Machine-learning estimates, not calculations

| crystal | space group | system | functional | remark | result |
|---|---|---|---|---|---|
| wurtzite GaN | P63mc | complex of Zr on the Ga site and Zr replacing a Ga atom | ML-estimated HSE06 | shallow levels aren't counted | ε(+1/0) above the valence band maximum 3.17 eV |
| InGaZnO4 | P2/m | Ba on Ga's site next to Ti on Ga's site, an ordered alloy | ML-predicted HSE06 | shallow levels aren't counted | transition level above valence band (+2/+1) 0.49 eV |
| α-quartz SiO2 | - | As on Si's site next to interstitial Li | ML-estimated HSE06 | shallow levels aren't counted | +1/0 charge-state transition energy above the VBM 2.85 eV |
| hafnon, HfSiO4 | - | P occupying one Si site paired with one Sr atom in place of a host Hf atom at nearest-neighbour distance | ML-estimated HSE06 | shallow levels aren't counted | ε(-1/-3) above the valence band maximum 6.25 eV |
| α-Al2O3 | - | Zn on Al's site next to interstitial Co | ML-estimated HSE06 | shallow levels aren't counted | transition level above valence band (+1/0) 3.85 eV |
| rutile TiO2 | - | nearest-neighbor pair of an extra, interstitial iron atom and a titanium vacancy | surrogate HSE06 | shallow levels aren't counted | transition level for -1/-2 relative to the VBM 1.68 eV |
| monoclinic HfO2 | P21/c | Mo on Hf's site next to interstitial F | ML-predicted HSE06 | shallow levels aren't counted | ε(-1/-2) referenced to the valence band edge 4.7 eV |
| A-type La2O3 | - | N at an O site next to Si on the La site | surrogate HSE06 | shallow levels aren't counted | transition level for +5/+4 relative to the VBM 1.72 eV |
| beta-Ga2O3 | - | Mo on Ga's site next to Re on Ga's site | ML-predicted HSE06 | shallow levels aren't counted | transition level above valence band (+5/+4) 1.08 eV |
| monoclinic ZrO2 | - | Lu on the Zr sublattice and Cl at a site normally held by O on neighbouring sites | ML-HSE06 | shallow levels aren't counted | transition level above valence band (+4/+2) 0.33 eV |
| cubic BAs | F-43m | nearest-neighbor pair of a Mg atom occupying a B site and As at a B site | surrogate HSE06 | shallow levels aren't counted | location of ε(0/-1) above the valence band edge 1.63 eV |
| bixbyite Y2O3 | - | indium at an yttrium site paired with an O_i interstitial | ML-predicted HSE06 | shallow levels aren't counted | ε(+2/+1) referenced to the valence band edge 0.7 eV |
| tetragonal SrTiO3 | I4/mcm | Ag_Ti-Zr_Sr complex | ML-HSE06 | shallow levels aren't counted | ε(+2/+1) − E_V 0.59 eV |
| silicon | - | complex of a Nb_Si substitution and a V_Si vacancy | ML-HSE06 | shallow levels aren't counted | location of ε(+1/0) above the valence band edge 0.11 eV |
| SiGe, ordered as zinc blende (the real alloy is random) | - | first-neighbour pair formed by S on the Si sublattice and the S-on-Ge substitution | surrogate HSE06 | shallow levels aren't counted | transition level above valence band (+1/0) 0.75 eV |
| diamond | - | nearest-neighbor pair of a Co interstitial and Ti substituting for C | surrogate HSE06 | shallow levels aren't counted | ε(0/-1) − E_V 4.47 eV |
| orthorhombic Si2N2O | - | complex of the F_N substitutional defect and one Fe atom in place of a host Si atom at nearest-neighbour separation | surrogate HSE06 | shallow levels aren't counted | transition level above valence band (0/-1) 4.15 eV |
| fluorite CaF2 | - | Na at a Ca site paired with a C atom at an interstitial site | estimated HSE06 | shallow levels aren't counted | -1/-2 thermodynamic level (from VBM) 6.83 eV |
| rhombohedral LaAlO3 | - | one Cu atom in place of a host Al atom and F at an interstitial site on neighbouring sites | ML-estimated HSE06 | shallow levels aren't counted | E(-2/-3) − E_VBM 3.11 eV |
| Hf0.5Zr0.5O2 in hafnia's polar orthorhombic form, with Hf and Zr in alternate (001) planes | - | nearest-neighbor pair of a Cd atom occupying a Hf site and substitutional Ba on the Zr sublattice | estimated HSE06 | shallow levels aren't counted | position of the -1/-2 level above the VBM 1.19 eV |
| bulk 2H-WS2 | - | single Ca atom replacing W adjacent to the W vacancy | estimated HSE06 | shallow levels aren't counted | transition level above valence band (0/-1) 0.57 eV |
| cubic GaAs | - | complex of Mg at a Ga site and an extra, interstitial Fe atom | ML-estimated HSE06 | shallow levels aren't counted | ε(0/-1) referenced to the valence band edge 1.09 eV |
| cubic InP | F-43m | Nb_In substitutional defect and the S_P substitutional defect on neighbouring sites | ML-estimated HSE06 | shallow levels aren't counted | (+2/+1) level measured from the valence band maximum 0.39 eV |
| wurtzite AlN | - | nearest-neighbour pair of the O-on-N substitution and one Fe atom in place of a host Al atom | ML-predicted HSE06 | shallow levels aren't counted | +1/0 level, VBM-referenced 2.34 eV |